Estimates for ideal, clean interfaces

{"compound": "Ni(111) on top of TaB(111)", "method": "surrogate r2SCAN+rVV10", "remark": "this method has passed no lab check, and failed one on pairs that react", "work of separation [J/m²]": 4.7}
{"compound": "RbCaF3(100) on MgSe2(110)", "method": "surrogate r2SCAN+rVV10", "work of separation [J/m²]": 0.7}
{"compound": "NbAs(101) on Ba3Nb2O8(0001)", "method": "surrogate r2SCAN+rVV10", "remark": "this method failed a lab check: work of separation", "work of separation [J/m²]": 0.3}
{"compound": "Cu(111) on In6S7(001)", "method": "surrogate r2SCAN+rVV10", "remark": "this method failed a lab check: work of separation", "work of separation [J/m²]": 1.4}
{"compound": "V3B2(201) on NbRh3(100)", "method": "surrogate r2SCAN+rVV10", "work of separation [J/m²]": 5.1}
{"compound": "FeCo(110) on ThNi2(0001)", "method": "surrogate r2SCAN+rVV10", "work of separation [J/m²]": 4.1}
{"compound": "SnO(001) on Sr3Sn2O7(100)", "method": "surrogate r2SCAN+rVV10", "work of separation [J/m²]": 0.4}
{"compound": "Ru(10-11) on Ca(100)", "method": "surrogate r2SCAN+rVV10", "work of separation [J/m²]": 2.6}
{"compound": "Cr2AlC(10-10) on FeCo(110)", "method": "surrogate r2SCAN+rVV10", "work of separation [J/m²]": 3.1}
{"compound": "Au(001) on Mg-ended MgB2(0001) (aluminium diboride structure)", "method": "surrogate r2SCAN+rVV10", "remark": "this method has passed no lab check, and failed one on pairs that react", "work of separation [J/m²]": 3.1}
{"compound": "Au(001) on top of NbSi2(0001)", "method": "surrogate r2SCAN+rVV10", "remark": "this method has passed no lab check, and failed one on pairs that react", "work of separation [J/m²]": 2.9}
{"compound": "Fm-3m YP(100) on R3m InSe(0001)", "method": "surrogate r2SCAN+rVV10", "remark": "this method failed a lab check: work of separation", "work of separation [J/m²]": 0.4}